Ag with Hg in solid solution (600 K) / ML-r²SCAN / free energy of segregation to grain boundaries -0.1 eV
K in Co at 450 K / ML-r²SCAN / free energy of segregation to grain boundaries -1.9 eV
Ca in Cu at 700 K / ML-r²SCAN / free energy of segregation to grain boundaries -1.3 eV
P in Pt at 600 K / ML-r²SCAN / free energy of segregation to grain boundaries -1.4 eV
Ag with Bi in solid solution (600 K) / ML-r²SCAN / free energy of segregation to grain boundaries -0.3 eV
Pt with Tc in solid solution (800 K) / ML-r²SCAN / free energy of segregation to grain boundaries 0.0 eV
Co in Pt at 700 K / ML-r²SCAN / free energy of segregation to grain boundaries 0.0 eV
Cu with Sc in solid solution (500 K) / ML-r²SCAN / free energy of segregation to grain boundaries -0.8 eV
K in hcp Co at 450 K / ML-r²SCAN / free energy of segregation to grain boundaries -1.8 eV
Ir with I in solid solution (750 K) / ML-r²SCAN / free energy of segregation to grain boundaries -1.8 eV
Rh in an hcp Co matrix (T = 800 K) / ML-r²SCAN / free energy of segregation to grain boundaries -0.2 eV
Ta with K in solid solution (550 K) / ML-r²SCAN / free energy of segregation to grain boundaries -1.8 eV